Compound & Symmetry & Case & Theory & Remark & Ionization potential (IP) [eV] \\
\hline
orthorhombic BaTb₂Se₄ (barium terbium selenide) & Pnma & (111) slab, from the bulk band edges & ML-HSE & 4f levels left out & 5.60 \\
orthorhombic Ca₂HfZn₂F₁₂ (calcium hafnium zinc fluoride) & Cmce & (001) slab, from the bulk band edges & ML-HSE & - & 10.03 \\
tetragonal LiCaSb (lithium calcium antimonide) & I4̄ & (112) slab, from the bulk band edges & ML-HSE & - & 3.85 \\
cubic BaO (barium oxide) & Fm3̄m & (110) slab, from the bulk band edges & ML-HSE & - & 3.79 \\